Crystal; Space group; System; Functional; Remark; Result
Ca2CdWO6; P21/c; neutral O vacancy, O-rich; ML-DFT (r2SCAN); -; E_f 4.88 eV
Ir (001)/S-terminated Ti2SC (0001); -; -; ML-r2SCAN+rVV10; this method failed a lab check; W_sep 2.76 J/m2
monoclinic Mg4AlBAs2N8; No. 4; -; ML-r2SCAN+rVV10; -; E_form -0.88 eV per atom
monoclinic YCu3O6; No. 8; temperature: 300; ML-DFT (r2SCAN); -; Tr(κ_L)/3 of the isotopically pure material at 300 K (BTE, r2SCAN functional) 10.0 W/mK
MgNiPdF6; P42nm; -; ML-hybrid DFT (HSE06); -; estimated energy gap 3.91 eV
amorphous Si42In40Sb18 oxide; -; -; ML-DFT (r2SCAN); a learned potential made the glass; static relative permittivity ε_r 9.8
hexagonal Fr2PdF6; No. 191; fluorine monovacancy; ML-hybrid DFT (HSE06); further charges may be stable; (+/0) charge transition level above the VBM 1.42 eV
AgIn(SeO3)2; Pnma; -; ML-DFT (r2SCAN); -; electron band mass 0.75 m_0